compound & functional & remark & gravimetric density [g/cm3] \\
\hline
Hf0.76Y0.24O1.88 glass & ML-r2SCAN+rVV10 & a learned potential made the glass & 8.52 \\
Si0.62Al0.29Mg0.06K0.03O1.75 glass & ML-r2SCAN+rVV10 & a learned potential made the glass & 2.42 \\
Si0.82W0.14B0.04O2.12 glass & ML-r2SCAN+rVV10 & a learned potential made the glass & 2.86 \\
amorphous Si84B7P6Zr3 oxide & ML-r2SCAN+rVV10 & a learned potential made the glass & 2.27 \\
amorphous La86W14 oxide & ML-r2SCAN+rVV10 & a learned potential made the glass & 6.40 \\
Al0.96Ta0.04O1.54 glass & ML-r2SCAN+rVV10 & a learned potential made the glass & 3.50 \\
Ca0.72Na0.21Al0.07O0.93 glass & ML-r2SCAN+rVV10 & a learned potential made the glass & 2.87 \\
Ag18Ga25Te57 glass & ML-r2SCAN+rVV10 & a learned potential made the glass & 6.09 \\
P16Se54Te30 glass & ML-r2SCAN+rVV10 & a learned potential made the glass & 4.56 \\
amorphous Hf68Al14Si15Mo3 oxide & ML-r2SCAN+rVV10 & a learned potential made the glass & 7.50 \\
Ti0.55Al0.45OxNy glass (N/(N+O) = 0.4) & ML-r2SCAN+rVV10 & a learned potential made the glass & 3.74 \\
Al0.37Mg0.28Ba0.19Si0.16OxNy glass (N/(N+O) = 0.35) & ML-r2SCAN+rVV10 & a learned potential made the glass & 3.67 \\